Properties predicted by machine learning for known or invented materials.

ML-r²SCAN run on BTl2 (Pnnm) finished: lowest plasma frequency ω_p = 3.68 eV
ML-HSE run on In2Se2Te (I41md) finished: electronic polarisability = 25.7 Å³ per formula unit
ML-r²SCAN run on SrLaOAs (Pmma) finished: r2SCAN band gap without spin-orbit coupling = 1.04 eV
ML-r²SCAN run on Ca10Mg6Ni4Pd15Au3 (Pm) finished: E_coh with spin-orbit coupling = 3.77 eV per atom
ML-r²SCAN run on Hf2C (Pbcn), Vac_{Hf}⁰, hafnium chemical potential at its upper limit finished: change in net magnetisation = 0.00 μ_B
ML-r²SCAN run on Rh6Si2B (Fm-3m) finished: solar absorptance α_s (opaque) = 39.3 %
ML-r²SCAN run on SrCuSbOSe2 (P21/m), T = 300 K finished: phonon frequency below which 90% of the heat is carried = 146 1/cm
ML-r²SCAN run on La3Cu4Ag2 (C2/m) finished: imaginary part of the interband dielectric function at 2 eV = 7.0